According to ML-r²SCAN, BeLuCsS3 in #63 has a hole effective mass m_h* of 0.9 m0.